AlIn$_{2}$BiTe$_{3}$S$_{3}$ (space group #40) by ML-r2SCAN and r2SCAN+rVV10 => static dielectric constant 16.5
BaMg2AsPO8 (space group P-3) by ML-r²SCAN => static dielectric constant 8.7
MgMnScO$_{4}$ (space group #78) by ML-r2SCAN+U and HSE06 => static dielectric constant 12.1
Na4Cd2HgP6 (space group C2221) by ML-HSEsol => static dielectric constant 15.2
Bi$_{2}$EuGaO$_{6}$ (space group #146) by ML-r2SCAN+U and HSE06 => static dielectric constant 34.3
FeScBr$_{5}$ (space group #15) by ML-r2SCAN+U, with HSE06's ε∞ => static dielectric constant 7.9
HoMnO$_{2}$ (space group #194) by ML-r²SCAN => static dielectric constant 14.4
K2PbWAuO6 (space group P1) by ML-r²SCAN => static dielectric constant 14.6
RbTlEr$_{4}$Ta$_{2}$W$_{4}$O$_{24}$ (space group #5) by ML-PBE0 => static dielectric constant 16.5
KUO$_{3}$ (space group #62) by ML-r2SCAN+U and HSE06 => static dielectric constant 16.4
Ba5Ga4O10F2 (space group C2/c) by ML-r²SCAN => static dielectric constant 14.6
KNa(OH)2 (space group P21/m) by ML-r2SCAN+U => static dielectric constant 7.5